{"formula": "Sc2WRu5C2(310)", "sg": "#127", "xc": "ML-r²SCAN", "surface formation energy [J/m2]": 2.66}